The numbers that follow are not calculations or measurements: all are machine-learned estimates of what the specified method would give. Some random noise has been added.

What does ML-estimated r2SCAN give for the relaxed separation work (lower of the values for leaving the impurity on the film or on the substrate) of Ag(001)/MgF2(100) (rutile structure) with 11.9 atoms of F per square nanometre between film and substrate (remark: not checked against measurements)? 0.87 J/m2.
The predicted relaxed work of adhesion for aluminium diboride-type ScB2(10-11) coated with Au(001), with an amount of S equivalent to 1.12 ML at the boundary (remark: not checked against measurements), using ML-estimated r2SCAN, is 0.44 J/m².
The pair binding strength (energy by which the neutral pair lies below its separate neutral constituents) for the Sr-on-Ge substitution paired with substitutional Sb on the Si site at nearest-neighbour distance in SiGe, ordered as zinc blende (the real alloy is random), according to ML-estimated HSE06, is 1.7 eV.
The entry for an interface holding 13.1 atoms/nm² of O between W(110) and TiSi-ended Mn5Si3-type Ti5Si3(10-11) (remark: this method has passed no lab check, and failed one on pairs that react) records the ML-estimated r2SCAN+rVV10 work of separation (relaxed, with the impurity staying on whichever surface gives the lower energy) as 1.2 J/m2.
Question: For the vacancy-dopant cluster Al4V in germanium (remark: all defects neutral), what is the cumulative binding energy in ML-estimated HSE06? Answer: 1.99 eV.
What does ML-estimated HSE06 give for the pair stabilization energy (energy saved by combining two neutral defects into a neutral complex) of the Br-on-Ge substitution and Cu at a site normally held by Ge in adjacent positions in the SiGe lattice? about 1.9 eV.
Modelling the B interstitial at the buried interface of TaGe2-covered Si(110) (remark: an idealized interface) with ML-estimated r2SCAN, one finds that the segregation energy (energy change on moving the dopant from inside the semiconductor to its most stable interface site) is about -3.8 eV.
In this work, the work of adhesion (energy per area to part the interface into relaxed surfaces, leaving the impurity where the energy is lower) for Nb(110) on Ta-ended tungsten carbide-type TaN(0001) with a sheet density of 1.2e15 Mn atoms per cm² where the two meet (remark: this method has passed no lab check, and failed one on pairs that react) at the ML-estimated r2SCAN+rVV10 level is about 4.75 J/m2.
For the defect-pair binding energy of the nearest-neighbour pair of substitutional Fe on the Si site and a single Pt atom replacing Si in Si (remark: all defects neutral), ML-estimated HSE06 yields 0.7 eV.
For a system consisting of interstitial Ag in the first coordination shell of the Nb interstitial in germanium, the ML-estimated HSE06 binding energy (energy released when two neutral defects form a neutral pair) is 0.44 eV.
The entry for a dopant-vacancy complex of composition BiV in silicon after capturing an extra Pd atom between lattice sites (remark: all defects neutral) records the ML-estimated HSE06 incremental interstitial binding energy as about 3.0 eV.
Result for an extra Al atom between lattice sites at the interface between Zr5Si3 (Mn5Si3 type) and Si(111) (remark: an idealized interface), ML-estimated r2SCAN level, segregation energy: -2.0 eV.
ML-estimated HSE06 | a complex of P on the As sublattice and the Mn_i defect at nearest-neighbour separation in BAs | neutral-state binding energy | 1.2 eV
The predicted binding energy (neutral pair relative to its separate neutral parts, positive if bound) for N substituting for S and the Se_S substitutional defect in adjacent positions in the WS2 (P63/mmc) lattice, using ML-estimated HSE06, is about 0.4 eV.
According to ML-estimated HSE06, the binding energy (cost of moving the two defects far apart, all species neutral) for a single Co interstitial and a single Pt atom replacing Sc in adjacent positions in the bixbyite Sc2O3 lattice equals 1.46 eV.
ML-estimated r2SCAN puts the dopant segregation energy (best interface site relative to the semiconductor interior, negative if the interface is preferred) for an interface between ZrMo2 and Si(111) containing S occupying one Si site (remark: an idealized interface) at -2.4 eV.
